Crystal	Space group	Case	Functional	Result
SrInGa₂	#62	-	ML-r²SCAN	absorption of a small sphere in water (700 to 1350 nm) 4.55 μm²/μm³
Al(NH₃)PO₄	#143	T = 300 K	ML-r²SCAN	median lifetime (heat carriers) 7.2 ps